Rough figures, taken from calculations and perturbed at random

BN (F-43m), magnesium–oxygen complex (Mg_B–O_N)
functional: approximate HSE06
pairing energy (neutral pair from neutral constituents, isolated defects minus complex): 6.88 eV

alpha-quartz SiO2 (P3221), aluminum–carbon complex (Al_Si–C_O)
functional: approximate HSE06
remark: Al_Si–C_O(0) has rearranged away from the named sites
ε(1+/0) − E_v: 3.56 eV